Estimates for ideal, clean interfaces

P63/mmc GaS(0001) on Fm-3m K2PdCl6(111) was studied in estimated r²SCAN+rVV10, where its work of separation (WoS) equals 0.24 J/m2.

V3B4(110) deposited on NbIr(110) was studied in estimated r²SCAN+rVV10, where its work of separation (WoS) equals 4.99 J/m2.

Within estimated r²SCAN+rVV10, Zr3Te(110) deposited on Co2MnGa(110) is found to have a work of separation (WoS) of 3.99 J/m2.

Within estimated r²SCAN+rVV10, Fe(110) deposited on ferroelectric orthorhombic HfO2(110) (remark: this method failed a lab check: work of separation) is found to have a work of separation (WoS) of 2.03 J/m2.

Within estimated r²SCAN+rVV10, hexagonal BN(0001) deposited on CaI2(0001) is found to have a work of separation (WoS) of 0.2 J/m2.

LaSn3(100) deposited on PbBr2(100) was studied in estimated r²SCAN+rVV10 (remark: this method failed a lab check: work of separation), where its work of separation (WoS) equals 0.76 J/m2.

Within estimated r²SCAN+rVV10, cubic GaN(111)A deposited on hexagonal MoS2(0001) is found to have a work of separation (WoS) of 0.66 J/m2.

TaNi3(010) deposited on Ca4As2O(101) was studied in estimated r²SCAN+rVV10 (remark: this method failed a lab check: work of separation), where its work of separation (WoS) equals 2.26 J/m2.

Within estimated r²SCAN+rVV10, CuAu3(110) deposited on TlInS2(10-12) (remark: this method failed a lab check: work of separation) is found to have a work of separation (WoS) of 1.3 J/m2.

TiSi2(021) [Cmcm] deposited on Ni(111) was studied in estimated r²SCAN+rVV10, where its work of separation (WoS) equals 3.85 J/m2.

Within estimated r²SCAN+rVV10, Co(0001) on SrMoO3(110) (cubic perovskite structure) (remark: this method has passed no lab check, and failed one on pairs that react) is found to have an interfacial cleavage energy of 2.04 J/m2.

PdHg(110) deposited on CdF2(111) was studied in estimated r²SCAN+rVV10 (remark: this method failed a lab check: work of separation), where its work of separation (WoS) equals 0.5 J/m2.

Within estimated r²SCAN+rVV10, R-3c LaCuO3(11-20) on Fd-3m ZrW2(110) is found to have a work of separation (WoS) of 5.68 J/m2.

Zr2InN(10-10) deposited on InNbO4(010) was studied in estimated r²SCAN+rVV10 (remark: this method failed a lab check: work of separation), where its work of separation (WoS) equals 1.87 J/m2.

I4/mmm TiH2(112) on Pmmn Cu3Al(100) was studied in estimated r²SCAN+rVV10, where its work of separation (WoS) equals 2.18 J/m2.

ZnAl2O4(100) deposited on Ge(100) was studied in estimated r²SCAN+rVV10, where its work of separation (WoS) equals 1.83 J/m2.

Pm-3m Sc3InN(100) on I4/mcm RbN3(001) was studied in estimated r²SCAN+rVV10 (remark: this method failed a lab check: work of separation), where its work of separation (WoS) equals 1.91 J/m2.

Pm-3m TbHg(111) on P4/mmm MnIr(101) was studied in estimated r²SCAN+rVV10, where its work of separation (WoS) equals 3.35 J/m2.

TmIn3(100) deposited on CoSi2(111) was studied in estimated r²SCAN+rVV10, where its work of separation (WoS) equals 2.44 J/m2.

Cu3Au(100) deposited on KYS2(10-14) was studied in estimated r²SCAN+rVV10 (remark: this method failed a lab check: work of separation), where its work of separation (WoS) equals 1.08 J/m2.

Within estimated r²SCAN+rVV10, LaCu2(0001) deposited on RbSmS2(10-11) (remark: this method failed a lab check: work of separation) is found to have a work of separation (WoS) of 1.32 J/m2.

PrMg2(111) deposited on Zn(0001) was studied in estimated r²SCAN+rVV10, where its work of separation (WoS) equals 1.98 J/m2.

Within estimated r²SCAN+rVV10, KLaS2(0001) deposited on CaI2(0001) is found to have a work of separation (WoS) of 0.17 J/m2.

Within estimated r²SCAN+rVV10, R-3m SnSb2Te4(0001) on P63/mmc LiO(10-10) is found to have a work of separation (WoS) of 0.26 J/m2.

the Rh(111)–LiYF4(112) (scheelite structure) interface was studied in estimated r²SCAN+rVV10 (remark: this method failed a lab check: a work of adhesion's change between two substrates), where its interfacial cleavage energy equals 0.59 J/m2.

Within estimated r²SCAN+rVV10, GdVO4(100) deposited on SnS2(0001) is found to have a work of separation (WoS) of 0.34 J/m2.

Within estimated r²SCAN+rVV10, Pm-3m SrMg(110) on Pnnm FeAs2(010) (remark: this method failed a lab check: work of separation) is found to have a work of separation (WoS) of 1.7 J/m2.

Within estimated r²SCAN+rVV10, Th(111) deposited on HfGeO4(112) (remark: this method failed a lab check: work of separation) is found to have a work of separation (WoS) of 3.05 J/m2.

Within estimated r²SCAN+rVV10, Pcca BiGaO3(100) on Fm-3m BaS(100) is found to have a work of separation (WoS) of 0.84 J/m2.

YbHg(100) deposited on MgTe(11-20) was studied in estimated r²SCAN+rVV10 (remark: this method failed a lab check: work of separation), where its work of separation (WoS) equals 1.02 J/m2.

Within estimated r²SCAN+rVV10, TmIn3(110) deposited on TaSi2(10-10) is found to have a work of separation (WoS) of 2.76 J/m2.

Within estimated r²SCAN+rVV10, Hf5Te4(100) deposited on Pt(100) is found to have a work of separation (WoS) of 3.32 J/m2.